Machine-learning estimates, not calculations

When an As dopant on a Si site complexed with O in an interstitial position (As_Si–Oᵢ) in β-silicon nitride is calculated with surrogate hybrid DFT (HSE06), the complex binding energy (energy cost of separating the pair) for (As_Si-Oᵢ)⁰ formed from As_Si⁺ + Oᵢ⁻ is 0.94 eV.
When N on Si's site next to interstitial Cl in 4H-SiC (P63mc) is calculated with ML-predicted hybrid DFT (HSE06) (remark: shallow levels aren't counted), the (+/0) donor level above the valence band is 1.41 eV.
When a Sc dopant on an Al site complexed with a Zr dopant on an Al site (ScAl–ZrAl) in aluminum nitride (AlN) is calculated with ML-predicted hybrid DFT (HSE06) (remark: shallow levels aren't counted), the donor ionization energy (+/0) is 1.34 eV.
When a Ti vacancy complexed with Mn in an interstitial position (V_Ti–Mnᵢ) in rutile titania is calculated with ML-hybrid DFT (HSE06) (remark: shallow levels aren't counted), the (−/2−) double acceptor level above the valence band is 1.99 eV.
When a C dopant on a B site complexed with a F dopant on a N site (CB–FN) in zinc blende boron nitride is calculated with ML-hybrid DFT (HSE06), the complex binding energy (energy cost of separating the pair) for (C_B-F_N)³⁺ formed from C_B⁺ + F_N²⁺ is -1.74 eV.
When a Cl dopant on a N site complexed with a Ge dopant on a Ga site (ClN–GeGa) in gallium(III) nitride (GaN) is calculated with ML-hybrid DFT (HSE06), the complex binding energy (energy cost of separating the pair) for p-type limit, E_F = E_v is -1.36 eV.
We ran ML-estimated DFT (r2SCAN) on interstitial Be diffusion in bulk 2H-tungsten disulphide (charge state 0) and found that its migration barrier is 0.91 eV.
We ran ML-hybrid DFT (HSE06) on Cu on Al's site next to interstitial O in alpha-Al2O3 (R-3c) and found that its complex binding energy (energy cost of separating the pair) for (Cu_Al-Oᵢ)⁴⁻ formed from Cu_Al²⁻ + Oᵢ²⁻ is -0.67 eV.
We ran estimated hybrid DFT (HSE06) on Cu on Ga's site next to Sr on Ga's site in zinc-blende GaAs (F-43m) and found that its complex binding energy (energy cost of separating the pair) for (Cu_Ga-Sr_Ga)³⁻ formed from Cu_Ga²⁻ + Sr_Ga⁻ is -0.41 eV.
When a Ga dopant on a Zr site complexed with a Sc dopant on a Zr site (GaZr–ScZr) in ordered Hf₀.₅Zr₀.₅O₂ (Pc, No. 7) (ordered alloy) is calculated with estimated hybrid DFT (HSE06), the complex binding energy (energy cost of separating the pair) for (Ga_Zr-Sc_Zr)⁺ formed from Ga_Zr⁺ + Sc_Zr⁰ is 0.86 eV.
We ran estimated hybrid DFT (HSE06) on a P dopant on an O site complexed with H in an interstitial position (P_O–Hᵢ) in baddeleyite-type hafnium dioxide (remark: shallow levels aren't counted) and found that its (4+/2+) transition level above the valence band is 1.96 eV.
When an Ag dopant on a Ge site complexed with a Sb dopant on a Ge site (AgGe–SbGe) in rutile germanium oxide (P4₂/mnm, No. 136) is calculated with estimated hybrid DFT (HSE06), the complex binding energy (energy cost of separating the pair) for (Ag_Ge-Sb_Ge)⁰ formed from Ag_Ge⁻ + Sb_Ge⁺ is 0.59 eV.